Estimates from a network trained on simulations for known or invented materials

compound & symmetry & method & remark & result \\
\hline
orthorhombic Sr2HoNa3O7 & Pmmm, No. 47 & ML-r²SCAN & - & bulk modulus 78 GPa \\
PbSnO$_3$/BaSn$_{0.25}$Ti$_{0.75}$O$_3$ heterostructure, (001) orientation, at the in-plane lattice constant of Sr$_{0.5}$Pb$_{0.5}$Hf$_{0.75}$Ti$_{0.25}$O$_3$ & - & an ML model of a dielectric-dependent hybrid + spin-orbit coupling & this method failed a lab check & hole barrier from the first layer into the second 0.50 eV \\